Surrogate-model predictions

ML-estimated r²SCAN+rVV10 gives a CoPt (001)/Sr₂ZnN₂ (110) stack (remark: this method failed a lab check: work of separation) an interface separation energy of 2.33 J/m². ML-estimated r²SCAN+rVV10 gives a NbP (001)/Pt₂Ge (101̄1) stack an interface separation energy of 4.04 J/m². ML-estimated r²SCAN+rVV10 predicts that a La₂BiO₂ (101)/LaSb₅O₁₂ (101̄4) stack (remark: this method failed a lab check: work of separation) has an interface separation energy of 1.99 J/m². ML-estimated r²SCAN+rVV10 gives Pm-3m VTc(110) on R-3m Ba3V2O8(0001) (remark: this method failed a lab check: work of separation) an interface separation energy of 0.48 J/m². ML-estimated r²SCAN+rVV10 gives a MgAu (100)/CoPt (100) stack an interface separation energy of 3.62 J/m². ML-estimated r²SCAN+rVV10 predicts that Immm Nb3B4(101) on Fm-3m InTe(100) has an interface separation energy of 2.13 J/m². ML-estimated r²SCAN+rVV10 gives a GaAs (100)/Na₂S (111) stack an interface separation energy of 0.65 J/m². ML-estimated r²SCAN+rVV10 gives a film of Na (110) on N-terminated antiperovskite-type Ti₃AlN (111) (remark: this method has passed no lab check, and failed one on pairs that react) a work of interfacial separation per unit area of 1.22 J/m². ML-estimated r²SCAN+rVV10 gives Im-3m Fe(100) on Fd-3m Mg2GeO4(110) (remark: this method failed a lab check: work of separation) an interface separation energy of 1.95 J/m². ML-estimated r²SCAN+rVV10 predicts that a NbB₂ (0001)/PtSn (101̄0) stack has an interface separation energy of 3.23 J/m². ML-estimated r²SCAN+rVV10 gives Fm-3m Au(110) on Pnma Ni2Ge(100) an interface separation energy of 2.32 J/m². ML-estimated r²SCAN+rVV10 predicts that a WSi₂ (110)/SrHg (100) stack has an interface separation energy of 2.09 J/m². ML-estimated r²SCAN+rVV10 predicts that a ZrSi₂ (021)/V (111) stack has an interface separation energy of 4.5 J/m². ML-estimated r²SCAN+rVV10 predicts that a Fe₃Al (110)/PdCoO₂ (011̄2) stack has an interface separation energy of 3.54 J/m². ML-estimated r²SCAN+rVV10 predicts that P21/c XeF3(10-1) on F-43m InP(111)B has an interface separation energy of 2.18 J/m². ML-estimated r²SCAN+rVV10 predicts that Au(111) on LaPO4(001) (monazite structure) (remark: this method failed a lab check: a work of adhesion's change between two substrates) has a work of interfacial separation per unit area of 0.57 J/m².